Machine-learning estimates, not calculations

ML-estimated r2SCAN+rVV10 gives a film of BaTiO3(100) (P4mm) on CaZrO3(010) (Pnma) a work of separation per unit area of 2.9 J/m2. ML-estimated r2SCAN+rVV10 gives a film of Co(100) (Fm-3m) on MgSiN2(100) (Pna2_1) (remark: this method failed a lab check: work of separation) a work of separation per unit area of 2.3 J/m2. ML-estimated r2SCAN+rVV10 predicts that a film of Zr2InN(0001) (P6_3/mmc) on PtAl(110) (P2_13) has a work of separation per unit area of 4 J/m2. ML-estimated r2SCAN+rVV10 gives a film of Ta(100) (Im-3m) on Co2FeAl(111) (Fm-3m) a work of separation per unit area of 5.5 J/m2. ML-estimated r2SCAN+rVV10 gives a film of ZnGa2Se4(001) (I-4) on SrHfO3(101) (Pnma) a work of separation per unit area of 1.4 J/m2. ML-estimated r2SCAN+rVV10 predicts that a film of YGe3(001) (Cmcm) on BaS3(100) (P-42_1m) (remark: this method failed a lab check: work of separation) has a work of separation per unit area of 1.3 J/m2. ML-estimated r2SCAN+rVV10 predicts that Fm-3m Co2FeSi(100) on Pm-3m KTaO3(100) (remark: this method failed a lab check: work of separation) has a work of separation per unit area of 1.5 J/m2. ML-estimated r2SCAN+rVV10 predicts that a film of Gd2BiO2(101) (I4/mmm) on YB4(100) (P4/mbm) has a work of separation per unit area of 2.4 J/m2. ML-estimated r2SCAN+rVV10 predicts that the PbF2(111)/Cu(111) interface (remark: this method failed a lab check: a work of adhesion's change between two substrates) has an interface separation energy of 0.7 J/m2. ML-estimated r2SCAN+rVV10 predicts that P6/mmm SrAg5(10-10) on Pnma Nb2C(100) has a work of separation per unit area of 2.5 J/m2. ML-estimated r2SCAN+rVV10 predicts that P-3m1 Hf2N2S(0001) on R3m InSe(0001) has a work of separation per unit area of 0.3 J/m2. ML-estimated r2SCAN+rVV10 gives a film of ZrSiSe(001) (P4/nmm) on Sb2AsS2(20-1) (C2/m) (remark: this method failed a lab check: work of separation) a work of separation per unit area of 0.3 J/m2. ML-estimated r2SCAN+rVV10 predicts that a film of HgIn(11-20) (R-3m) on InSb(100) (F-43m) (remark: this method failed a lab check: work of separation) has a work of separation per unit area of 0.9 J/m2. ML-estimated r2SCAN+rVV10 gives a film of Rb2TeCl6(111) (Fm-3m) on KAuO2(001) (Pmmm) a work of separation per unit area of 0.3 J/m2. ML-estimated r2SCAN+rVV10 gives a film of TaP(103) (I4_1md) on SiO2(100) (I-42d) (remark: this method failed a lab check: work of separation) a work of separation per unit area of 1.7 J/m2. ML-estimated r2SCAN+rVV10 gives P42/mnm TaO2(100) on P63/mmc GaS(0001) (remark: this method failed a lab check: work of separation) a work of separation per unit area of 0.2 J/m2. ML-estimated r2SCAN+rVV10 predicts that Pnma HfSi(110) on I4/mmm WSi2(001) has a work of separation per unit area of 2.9 J/m2. ML-estimated r2SCAN+rVV10 gives a film of SrBi2Ta2O9(100) (Cmc2_1) on ZnSe(100) (F-43m) a work of separation per unit area of 1.3 J/m2. ML-estimated r2SCAN+rVV10 predicts that R-3m LiPb(01-12) on Fm-3m TiC(100) has a work of separation per unit area of 1.3 J/m2. ML-estimated r2SCAN+rVV10 gives a film of SrRuO3(010) (Pnma) on CoAsS(100) (Pca2_1) (remark: this method failed a lab check: work of separation) a work of separation per unit area of 1.6 J/m2. ML-estimated r2SCAN+rVV10 gives a film of KN3(001) (I4/mcm) on NaBr(100) (Fm-3m) a work of separation per unit area of 0.3 J/m2. ML-estimated r2SCAN+rVV10 gives a film of TiB2(0001) (P6/mmm) on MnTiO3(0001) (R-3) (remark: this method failed a lab check: work of separation) a work of separation per unit area of 3.5 J/m2. ML-estimated r2SCAN+rVV10 gives a film of ErMg(100) (Pm-3m) on Hf5Ge3(10-10) (P6_3/mcm) a work of separation per unit area of 2.9 J/m2. ML-estimated r2SCAN+rVV10 predicts that a film of ZrSi2(001) (Cmcm) on V2AlC(0001) (P6_3/mmc) has a work of separation per unit area of 4.3 J/m2.